# Values estimated by a neural network for materials that may not exist (not calculations)

rhombohedral TlErS2 (0001)/orthorhombic MoO3 (100)
functional: ML-r2SCAN+rVV10 with HSE06 band edges
remark: 4f levels left out
valence offset (film less substrate): 3.19 eV

rhombohedral PdCoO2 (0001)/tetragonal ZnF2 (110) interface
functional: ML-r2SCAN+rVV10 with HSE06 band edges
remark: this method failed a lab check
electron barrier: 1.68 eV

amorphous H33Si36Ta18O13 (ρ = 2.362 g/cm³)
functional: ML-r2SCAN+rVV10
remark: a learned potential made the glass
Young's modulus: 117 GPa

SnTiO3 in C2
functional: ML-r2SCAN
formation energy: -2.51 eV per atom

Ag2Te3O8 in P21/c
functional: ML-HSE06
estimated band gap: 3.16 eV

trigonal SnMnTeO6 in P321, trigonal
functional: ML-r2SCAN+U and HSE06
electronic permittivity: 3.80

cubic Rh2BaO4 in Fd-3m, cubic, neutral O vacancy (V(O)), O-rich
functional: ML-r2SCAN
formation energy: 3.08 eV

amorphous As31Te69
functional: ML-r2SCAN+D3
remark: a learned potential made the glass
formation energy: 0.12 eV/atom

hexagonal Ti36ZrSi17N18 in P-6m2, hexagonal
functional: ML-r2SCAN
estimated band gap: 0.00 eV

CuZn on top of a-Al2O3, with 7 interfacial O atoms per nm²
functional: ML-r2SCAN
remark: a learned potential made the glass; this method failed a lab check
effective work function: 5.14 eV

orthorhombic ZnSrBaP2 in Cmc21, orthorhombic, Se on the P site (Se(P))
functional: ML-HSE06
remark: further charges may be stable
transition level above valence band (+1/0): 0.99 eV

orthorhombic Ba2BN2F(2 1 0) slab in Pnma, orthorhombic
functional: ML-r2SCAN
surface energy: 0.54 J/m²